Estimates, from a fitted model

For each compound: ML-estimated thermal conductivity [W/(m K)]; ML-estimated mean atomic volume [Å³]; ML-estimated enthalpy of formation from the elements [eV/atom]
CoO6ScSr3: 1.99 13.41 -2.94
Hf0.12B0.67N0.88: 12.0 10.01 -1.27
Br2NaTl: 0.474 31.0 -1.32
CCaFNaO3: 2.55 13.08 -2.63
B6Ru23: 19.3 12.16 -0.08
ErOF: 5.3 12.77 -4.23
RbF0.6Br0.4: 1.22 29.1 -2.54
SiTe4V4: 1.78 21.7 -0.52
monoclinic Ge2Se7Y2 (#12): 1.45 26.6 -1.13
LiY0.98Sc0.02F4: 5.4 11.93 -4.06
Ag7Ba3RbS7: 0.412 24.4 -1.01
ZnCr2Te4: 2.21 25.9 -0.47
cubic BrPt (#216): 13.3 23.5 -0.19
FeNO4: 4.16 12.24 -0.79
Cu3NbS3.11Se0.89: 2.98 20.7 -0.69
Fe3IrMg3Mn5Nb3: 5.8 14.77 -0.16